cubic AlAs(110)/hexagonal Si3N4(11-20) heterojunction | ML-r2SCAN+rVV10 with HSE06 band edges | valence band offset Ev(film) − Ev(substrate) 1.47 eV
trigonal MgCl2(0001)/cubic C(100) heterojunction | ML-r2SCAN+rVV10 with HSE06 band edges | valence band offset Ev(film) − Ev(substrate) -2.42 eV
Fm-3m CsH(100) on R3m GdBZnO4(11-20) | ML-r2SCAN+rVV10 with HSE06 band edges (remark: 4f levels left out) | valence band offset Ev(film) − Ev(substrate) 1.47 eV
cubic MgS(100)/monoclinic V2O5(001) heterojunction | ML-r2SCAN+rVV10 with HSE06 band edges | valence band offset Ev(film) − Ev(substrate) 2.14 eV
P63/mmc InSe(0001) on P63mc ZnO(0001)A | ML-r2SCAN+rVV10 with HSE06 band edges | valence band offset Ev(film) − Ev(substrate) 1.53 eV
monoclinic LaVO4(001)/rhombohedral Cs2O(0001) heterojunction | ML-r2SCAN+rVV10 with HSE06 band edges | valence band offset Ev(film) − Ev(substrate) -4.19 eV
X1-La2SiO5(100)/tetragonal TlInSe2(110) heterojunction | ML-r2SCAN+rVV10 with HSE06 band edges | valence band offset Ev(film) − Ev(substrate) -2.35 eV
cubic Gd2O3(110)/chalcopyrite AgInTe2(110) heterojunction | ML-r2SCAN+rVV10 with HSE06 band edges (remark: 4f levels left out) | valence band offset Ev(film) − Ev(substrate) -1.98 eV
Ibam Ba2ZnBi2(010) on P21/m Zn3Mo2O9(10-2) | ML-r2SCAN+rVV10 with HSE06 band edges | valence band offset Ev(film) − Ev(substrate) 3.88 eV
SiC(110) (F-43m)/trigonal Si3N4(10-10) heterojunction | ML-r2SCAN+rVV10 with HSE06 band edges | valence band offset Ev(film) − Ev(substrate) 0.69 eV
trigonal HfS2(0001)/antifluorite Na2Te(111) heterojunction | ML-r2SCAN+rVV10 with HSE06 band edges | valence band offset Ev(film) − Ev(substrate) -1.42 eV
rock-salt LiI(100)/tetragonal ZrO2(001) heterojunction | ML-r2SCAN+rVV10 with HSE06 band edges | valence band offset Ev(film) − Ev(substrate) 2.59 eV
Fd-3m ZnGa2O4(100) on Ia-3 Y2O3(110) | ML-r2SCAN+rVV10 with HSE06 band edges | valence band offset Ev(film) − Ev(substrate) -0.64 eV
orthorhombic SiSe2(010)/tetragonal SrTiN2(001) heterojunction | ML-r2SCAN+rVV10 with HSE06 band edges | valence band offset Ev(film) − Ev(substrate) -2.18 eV
tetragonal AlInP2(112) [zincblende (110)]/cubic Si(100) heterojunction | ML-r2SCAN+rVV10 with HSE06 band edges | valence band offset Ev(film) − Ev(substrate) -0.57 eV
Pm-3m Sr3BiN(110) on I-42d CuInSe2(110) | ML-r2SCAN+rVV10 with HSE06 band edges | valence band offset Ev(film) − Ev(substrate) 0.78 eV
P21/m HfS3(001) on Fm-3m ThO2(110), fit 2 | ML-r2SCAN+rVV10 with HSE06 band edges | valence band offset Ev(film) − Ev(substrate) -0.70 eV
P-4m2 InGaAs2(112) [zincblende (110)] on P42/mnm SnO2(110) | ML-r2SCAN+rVV10 with HSE06 band edges | valence band offset Ev(film) − Ev(substrate) 2.97 eV
trigonal SiO2(10-10)/tetragonal SrWO4(101) heterojunction | ML-r2SCAN+rVV10 with HSE06 band edges | valence band offset Ev(film) − Ev(substrate) -0.42 eV
orthorhombic SrSnO3(001)/cubic ZnGa2O4(100) heterojunction | ML-r2SCAN+rVV10 with HSE06 band edges | valence band offset Ev(film) − Ev(substrate) 0.26 eV
rock-salt MgO(100)/cubic SiGe(110) heterojunction | ML-r2SCAN+rVV10 with HSE06 band edges | valence band offset Ev(film) − Ev(substrate) -2.07 eV
rhombohedral Ga2O3(0001)/cubic SrCl2(110) heterojunction | ML-r2SCAN+rVV10 with HSE06 band edges | valence band offset Ev(film) − Ev(substrate) -0.17 eV
trigonal Te(10-10)/cubic Rb2O(110) heterojunction | ML-r2SCAN+rVV10 with HSE06 band edges | valence band offset Ev(film) − Ev(substrate) 0.64 eV
trirutile MgTa2O6(100)/cubic Dy2O3(110) heterojunction | ML-r2SCAN+rVV10 with HSE06 band edges (remark: 4f levels left out) | valence band offset Ev(film) − Ev(substrate) -0.46 eV
cubic LiCl(100)/ferroelectric orthorhombic HfO2(100) heterojunction, coincidence cell 2 | ML-r2SCAN+rVV10 with HSE06 band edges | valence band offset Ev(film) − Ev(substrate) 0.01 eV
F-43m AgI(100) on Cmcm Sr2Ta2O7(010) | ML-r2SCAN+rVV10 with HSE06 band edges | valence band offset Ev(film) − Ev(substrate) 1.98 eV
P4/nmm NdOCl(001) on P-3m1 MgI2(0001) | ML-r2SCAN+rVV10 with HSE06 band edges (remark: 4f levels left out) | valence band offset Ev(film) − Ev(substrate) -1.22 eV
orthorhombic OsP2(101)/cubic BP(111)B heterojunction | ML-r2SCAN+rVV10 with HSE06 band edges | valence band offset Ev(film) − Ev(substrate) -0.05 eV
C2/m As2Te3(100) on P21/c ZrO2(11-1) | ML-r2SCAN+rVV10 with HSE06 band edges | valence band offset Ev(film) − Ev(substrate) 2.66 eV
P42/mnm GeO2(100) on F-43m ZnS(110) | ML-r2SCAN+rVV10 with HSE06 band edges | valence band offset Ev(film) − Ev(substrate) -2.57 eV
P63/mmc WS2(0001) on R-3c CaCO3(0001) | ML-r2SCAN+rVV10 with HSE06 band edges | valence band offset Ev(film) − Ev(substrate) 1.71 eV
R-3m KSmS2(0001) on P4/nmm PbClF(001) | ML-r2SCAN+rVV10 with HSE06 band edges (remark: 4f levels left out) | valence band offset Ev(film) − Ev(substrate) 4.25 eV